These calculated values have been blurred a little, so none is exact

Task: estimate the approximate HSE06 result for P substituting for Si paired with the Si vacancy in 4H-SiC (remark: P_Si–v_Si can rearrange into a lower defect; v_Si can rearrange into a lower defect).
Answer: binding energy for E_F pinned at mid-gap 0.71 eV

Task: estimate the approximate HSE06 result for gold substituting for silicon paired with a N_Si substitution in diamond cubic Si (space group Fd-3m).
Answer: binding energy with the Fermi level at mid-gap 1.79 eV

Q: What does approximate HSE06 give for C on the O site paired with Ti in place of one Ga atom in β-Ga2O3 (space group C2/m)?
A: The fixed-charge binding energy (q = +1) is 0.02 eV.

Q: What does approximate HSE06 give for the first-neighbour pair formed by the Mo-on-W substitution and substitutional C on the S site in 2H-WS2 (space group P63/mmc)?
A: The binding energy (positive if they attract) (C_S(0) + Mo_W(0) → C_S–Mo_W(0)) is 0.24 eV.